Task: estimate the ML-r²SCAN result for La2Au3Pd6 (P-62m).
Answer: estimated VBM–CBM gap 0.00 eV

Q: What does ML-r²SCAN+U give for TaV3O6 (R3)?
A: The G is 83 GPa.